Ni12Sn3Te (P4/mmm); ML-r2SCAN meta-GGA; formation energy: -0.10 eV/atom
BaIn2Te2Se2 (F222); ML-r2SCAN+rVV10; shear modulus of elasticity: 14.3 GPa
Ti0.85Si0.15O2 glass; ML-r2SCAN meta-GGA (remark: a learned potential made the glass); εs: 23.2
HgPt2B (P6_222), migration of the platinum interstitial, path: the easiest; ML-r2SCAN on a learned potential's paths; barrier height for migration: 0.53 eV
Ce3Os (Pnma); ML-r2SCAN meta-GGA; formation energy: -0.17 eV/atom
Sc3GaC4 (Immm), Ga–Sc antisite pair, charge: 0; ML-r2SCAN meta-GGA; defect formation energy E_form of a closely spaced antisite pair: 3.56 eV
SrSi6N8(100) (Imm2) deposited on Al2O3(100) (C2/m); ML-r2SCAN+rVV10 (remark: this method failed a lab check); work of separation W_sep: 1.36 J m-2
Sr4Ca3Mg3Sn6Ge6(201) surface (Pmma); ML-r2SCAN meta-GGA; E_surf: 0.67 J m-2
Al2O3 with a crystalline TaAlC2 metal gate; ML-r2SCAN meta-GGA (remark: a learned potential made the glass); W_sep (unrelaxed): 1.67 J m-2
Sc0.58La0.42O1.5 glass; ML-r2SCAN+rVV10 (remark: a learned potential made the glass); energy of formation: -3.76 eV/atom
Sc14Sn4B18N3 (P-3m1); ML-r2SCAN meta-GGA; shear modulus of elasticity: 127 GPa
ordered K2ZnGe0.5Si0.5 (P-1); ML-r2SCAN+rVV10; direction-averaged phonon thermal conductivity of the isotopically pure crystal at 300 K from the Boltzmann transport equation with r2SCAN: 0.95 W/m-K